Predictions of a model fitted to DFT for possibly hypothetical materials (not simulated directly)

ML-r²SCAN run on (001) Ga4Ir9Nd surface (I4/mcm, no. 140) finished: workfunction = 3.98 eV
ML-r²SCAN run on (100) Ge2Rh2Sr surface (I4/mmm, no. 139) finished: workfunction = 3.62 eV
ML-r²SCAN run on (121) Au2Cd5La surface (Immm, no. 71) finished: workfunction = 3.83 eV
ML-r²SCAN+rVV10 run on (110) BaO8Pd6 surface (Fm-3m, no. 225) finished: workfunction = 4.42 eV
ML-r²SCAN run on TaCoPd (Cmcm), (110) surface finished: workfunction = 4.46 eV
ML-r²SCAN run on (011) Ca4Cu2Hg3Mg6 surface (Imma, no. 74) finished: workfunction = 3.15 eV
ML-r²SCAN run on (110) Au2Na4O surface (I4/mmm, no. 139) finished: workfunction = 2.16 eV
ML-r²SCAN run on Y2CoZn (P21/m), (011) surface finished: workfunction = 2.99 eV